Learned estimates of DFT results for real and hypothetical materials (not simulated directly).

With ML-r2SCAN+rVV10, we obtain for Ge2NaS6Sc (#15) a mean lattice thermal conductivity with one isotope of each element at 300 K by the Boltzmann equation in r2SCAN of 1.23 W/(m K).
With ML-r2SCAN meta-GGA, we obtain for a (10-10)-oriented surface of Ni2Sn3 (#194) a work function of 4.42 eV.
With ML-r2SCAN+rVV10, we obtain for GeSb2Te7 (P-1) a formation energy of -0.01 eV per atom.
Calculations on monolayer ZrNCl on ZrSiSe with ML-r2SCAN+rVV10 yield a unrelaxed work of separation of 0.23 J/m².
Calculations on BaCa4O5 (#87) with ML-HSE06 hybrid DFT yield an estimated band gap of 4.38 eV.
Calculations on a (11-1)-oriented surface of S3Sn4Te (#6) with ML-RPBE yield an adsorption energy of N by RPBE of 1.84 eV.
Calculations on a-Ta0.86Ge0.14Ox with ML-r2SCAN+rVV10 (remark: a learned potential made the glass) yield a formation energy of -2.86 eV/atom.
Calculations on Tl2MgCoF6 (Fm-3m) with ML-r2SCAN+U yield a shear modulus of 37.2 GPa.
Calculations on a Mg_In center in GeIn2Se (#122) with ML-r2SCAN with HSE06 band edges (remark: further charges may be stable) yield a transition level above valence band (0/-1) of 0.15 eV.
With ML-r2SCAN+rVV10, we obtain for InSe monolayer on a NiSi2 (110) electrode a unrelaxed work of separation of 0.33 J/m².
Calculations on a Li_Se center in CeKLiSe3 (#34) with ML-r2SCAN with HSE06 band edges (remark: further charges may be stable) yield a transition level above valence band (0/-1) of 1.91 eV.
With ML-r2SCAN+rVV10, we obtain for P7PaRuSi (#147) a bulk modulus of 135 GPa.
With ML-r2SCAN meta-GGA, we obtain for TaZn in contact with a-HfO2 (remark: a learned potential made the glass; this method failed a lab check) an effective work function of 3.80 eV.
Calculations on interstitial H in Zn2BeO3 (Imm2) with ML-r2SCAN with HSE06 band edges (remark: further charges may be stable) yield a transition level above valence band (+1/0) of 3.45 eV.
With ML-r2SCAN meta-GGA, we obtain for Er3LuN4 (#121) a shear modulus of 91 GPa.
With ML-r2SCAN meta-GGA, we obtain for a (21-31)-oriented surface of NiSr2W3 (#166) a surface energy of 0.93 J/m².
With an ML model of the study of adsorption in HSE06+D4 (starting from r2SCAN's structures), we obtain for a (001)-oriented surface of Pt15Sn4Zn (#123) an adsorption energy of N by HSE06+D4 of 0.51 eV.
With ML-r2SCAN meta-GGA, we obtain for Cl6Cs4O3Rb8 (#65) an electronic permittivity of 2.59.
Calculations on the interface between a-La2Ti2O7 and GaN with ML-r2SCAN with hybrid band edges (remark: a learned potential made the glass; this method failed a lab check) yield an electron barrier of 1.40 eV.
With an ML model of a dielectric-dependent hybrid + spin-orbit coupling, we obtain for the β-In1.75Al0.25O3/β-Ga1.75In0.25O3 heterojunction (substrate: β-Al0.5Ga1.5O3(001)) (remark: this method failed a lab check) an electron barrier from the first layer into the second of 0.65 eV.
With ML-r2SCAN meta-GGA, we obtain for an isolated Ge solute atom in bcc Cr a heat of solution from its element of 0.01 eV.
Calculations on Y5Zn7Ni5Pd7 (Pm) with ML-r2SCAN meta-GGA yield a plasma energy in r2SCAN of 3.26 eV.
Calculations on a neutral N vacancy in W36N19 (C2/m) (N-rich) with ML-r2SCAN meta-GGA yield a formation energy of 0.64 eV.
With ML-HSE06 hybrid DFT, we obtain for a Sc_Cd center in CdS2Zn (#115) (remark: further charges may be stable) a transition level above valence band (+1/0) of 2.52 eV.